Estimated by a model fitted to DFT

hexagonal cobalt(10-10) on a cubic titanium nickel tin (110) substrate / ML-predicted r2SCAN+rVV10 (remark: this method failed a lab check: work of separation) / work of separation: 3.7 J/m²
Pm-3m Ni3Si(100) on Cmcm SrSn(010) / ML-predicted r2SCAN+rVV10 / work of separation: 2.1 J/m²
cubic silver(100) on a cubic SiC2N4(110) substrate / ML-predicted r2SCAN+rVV10 (remark: this method failed a lab check: work of separation) / work of separation: 0.4 J/m²
cubic silver(100) on a cubic hafnium carbide (100) substrate / ML-predicted r2SCAN+rVV10 / work of separation: 1.7 J/m²
hexagonal zinc(0001) on a cubic carbon(111) substrate / ML-predicted r2SCAN+rVV10 (remark: this method failed a lab check: work of separation) / work of separation: 3.1 J/m²
hexagonal Nb3Se4(10-10) on a cubic FeCo(110) substrate / ML-predicted r2SCAN+rVV10 / work of separation: 2 J/m²
P-3m1 SrMg2N2(10-11) on Cmcm InPO4(010) / ML-predicted r2SCAN+rVV10 / work of separation: 1.3 J/m²
tetragonal niobium phosphide (001) on an orthorhombic niobium monoboride (010) substrate / ML-predicted r2SCAN+rVV10 / work of separation: 4.1 J/m²
Pnma TiSi(001) on R-3m As(0001) / ML-predicted r2SCAN+rVV10 / work of separation: 1.4 J/m²
hexagonal Pt2Ge(10-11) on a hexagonal lanthanum(0001) substrate / ML-predicted r2SCAN+rVV10 / work of separation: 3.9 J/m²
I41/amd NbBO4(110) on P63/mmc SrAgP(10-10) / ML-predicted r2SCAN+rVV10 / work of separation: 0.5 J/m²
beryllium(0001) in contact with rhombohedral trifluoride-structured aluminum fluoride (01−12) / ML-predicted r2SCAN+rVV10 (remark: this method failed a lab check: a work of adhesion's change between two substrates) / work of separation: 0.4 J/m²